Estimated by a model fitted to DFT

[ML-HSE06] silicon, substitutional gallium on the silicon sublattice next to zirconium on the silicon site: fixed-charge binding energy for Ga_Si(-1) + Zr_Si(0) → Ga_Si–Zr_Si(-1) = 0.03 eV
[ML-HSE06] α-Al2O3, one Fe atom in place of a host Al atom directly beside Fe at a site normally held by Al: reaction energy gain for Fe_Al(-1) + Fe_Al(0) → Fe_Al–Fe_Al(-1) = 0.39 eV
[ML-HSE06] wurtzite GaN, C on Ga's site next to Cu on Ga's site (remark: shallow levels aren't counted): +1/0 level relative to the VBM = 0.68 eV
[estimated HSE06] 4H-SiC, Ti_Si substitution beside an Au_C substitution: binding energy (attraction positive) for Au_C(+1) + Ti_Si(0) → Au_C–Ti_Si(+1) = 0.96 eV
[estimated HSE06] monoclinic HfO2, Se on O's site next to Si on Hf's site: binding energy (positive if they attract) (Se_O(0) + Si_Hf(-2) → Se_O–Si_Hf(-2)) = 1.21 eV
[ML-estimated HSE06] diamond-cubic Ge (Fd-3m), nearest-neighbor pair of S replacing a Ge atom and Ag at a Ge site: binding energy (positive if they attract) (between neutral defects) = 2.09 eV
[ML-predicted HSE06] wurtzite AlN (P63mc), Sn substituting for Al next to Br substituting for N: reaction energy gain for Br_N(0) + Sn_Al(0) → Br_N–Sn_Al(0) = 1.59 eV
[estimated r2SCAN] GaP (F-43m), diffusing C interstitials in charge state -1, zinc-blende: migration barrier = 0.95 eV
[ML-estimated HSE06] zinc-blende GaAs, complex of F in place of one As atom and interstitial Ga: energy gain upon F_As(-2) + Ga_i(+1) → F_As–Ga_i(-1) = 2.48 eV
[ML-estimated r2SCAN] ZrO2 (P21/c), interstitial Ti atom with charge +1, monoclinic: migration energy = 2.73 eV
[surrogate HSE06] cubic CaF2, empty Ca lattice site directly beside Ba occupying one Ca site: defect-pair binding energy for Ba_Ca(0) + v_Ca(-2) → Ba_Ca–v_Ca(-2) = 0.29 eV
[ML-estimated HSE06] hexagonal BN, substitutional Si on the B site in the first coordination shell of one As atom in place of a host B atom: complex binding energy for total charge +3 = -1.77 eV
[estimated HSE06] monoclinic Ga2O3, nearest-neighbour configuration of In on the Ga sublattice and P on the O sublattice: binding energy associated with In_Ga(0) + P_O(+5) → In_Ga–P_O(+5) = -0.28 eV
[ML-HSE06] α-quartz SiO2, complex of a vacancy left by a missing Si atom and interstitial F at nearest-neighbour separation (remark: shallow levels aren't counted): transition level above valence band (-1/-3) = 5.03 eV
[surrogate HSE06] wurtzite ZnO, Co(i) in the 0 charge state: energy barrier for diffusion (excluding formation) = 0.47 eV